Estimated by a model fitted to DFT

{"formula": "Na(110)/LaB6(111) (calcium hexaboride structure)", "xc": "ML-estimated r²SCAN+rVV10", "remark": "this method has passed no lab check, and failed one on pairs that react", "interfacial cleavage energy [J m⁻²]": 0.91}
{"formula": "fcc Co(100) grown on FeAl6(111)", "xc": "ML-estimated r²SCAN+rVV10", "work of separation (WoS) [J m⁻²]": 4}
{"formula": "Hf(10-10) grown on BiTaO4(110)", "xc": "ML-estimated r²SCAN+rVV10", "remark": "this method failed a lab check: work of separation", "work of separation (WoS) [J m⁻²]": 3.78}
{"formula": "Nb(100) grown on Ba2Nb5O9(001)", "xc": "ML-estimated r²SCAN+rVV10", "work of separation (WoS) [J m⁻²]": 2.43}
{"formula": "KBr(100) grown on cubic HfO2(110)", "xc": "ML-estimated r²SCAN+rVV10", "work of separation (WoS) [J m⁻²]": 0.47}
{"formula": "P63/mmc Zn(0001) on F-43m ScPdSb(100)", "xc": "ML-estimated r²SCAN+rVV10", "remark": "this method failed a lab check: work of separation", "work of separation (WoS) [J m⁻²]": 1.47}
{"formula": "MoN(10-10) grown on In(101)", "xc": "ML-estimated r²SCAN+rVV10", "work of separation (WoS) [J m⁻²]": 1.53}
{"formula": "Fd-3m YIr2(111) on Fd-3m Pd13Te3(111)", "xc": "ML-estimated r²SCAN+rVV10", "work of separation (WoS) [J m⁻²]": 3.81}